* Al2SiS [P-4m2, #115]: ML-r²SCAN ionic dielectric constant ε_ion 2.92
* Ga2CS [P-4m2, #115]: ML-r²SCAN ionic dielectric constant ε_ion 3.99
* Cd4Sc2Y2Cs2Te8Se3 [R-3m, #166]: ML-r2SCAN and r2SCAN+rVV10 ionic dielectric constant ε_ion 6.9
* InHo3S6 [Cmc21, #36]: ML-r²SCAN ionic dielectric constant ε_ion 7.9
* Ni2MgO3 [Cc, #9]: ML-r2SCAN and r2SCAN+rVV10 ionic dielectric constant ε_ion 4.7
* Hf2N2S [P-4, #81]: ML-r²SCAN ionic dielectric constant ε_ion 16.1
* MgCu2SiS4 [I-42m, #121]: ML-r²SCAN ionic dielectric constant ε_ion 2.04
* InCdSbTe [R3m, #160]: ML-r2SCAN and r2SCAN+rVV10 ionic dielectric constant ε_ion 2.67
* ZrMgCa3O6 [R-3c, #167]: ML-r2SCAN+U and HSE06 ionic dielectric constant ε_ion 17.7
* Al2Mg2CaN4 [P2/c, #13]: ML-r²SCAN ionic dielectric constant ε_ion 10.0
* Sm2Ge2O7 [P43212, #96]: ML-r²SCAN ionic dielectric constant ε_ion 7.7
* Gd2Ge2O7 [P1]: ML-r2SCAN and HSE06 ionic dielectric constant ε_ion 10.9
* YKO2 [R-3m, #166]: ML-r²SCAN ionic dielectric constant ε_ion 9.9
* KBiW2O8 [C2/m]: ML-r²SCAN ionic dielectric constant ε_ion 23.2
* TeS2 [P21]: ML-r2SCAN and r2SCAN+rVV10 ionic dielectric constant ε_ion 2.18
* Ga2TiO4 [P2/m]: ML-r²SCAN ionic dielectric constant ε_ion 16.8
* Bi2Ba4Se [I-42d, #122]: ML-r2SCAN and r2SCAN+rVV10 ionic dielectric constant ε_ion 11.2
* Si31P2Se31S32 [P1, #1]: ML-r²SCAN ionic dielectric constant ε_ion 1.76
* HfCO4 [I41/amd, #141]: ML-r²SCAN ionic dielectric constant ε_ion 7.7
* BaZrI6O18 [P-1, #2]: ML-r²SCAN ionic dielectric constant ε_ion 12.4
* Tl6SeBr4 [P4/mnc, #128]: ML-r2SCAN and r2SCAN+rVV10 ionic dielectric constant ε_ion 14.3
* CrCaPbF7 [P21/c, #14]: ML-r2SCAN+U and HSE06 ionic dielectric constant ε_ion 9.2
* K2RhOBr5 [Cmcm]: ML-r2SCAN+rVV10 and HSE06 ionic dielectric constant ε_ion 3.58
* Ge7Te10 [R32, #155]: ML-r2SCAN and r2SCAN+rVV10 ionic dielectric constant ε_ion 5.0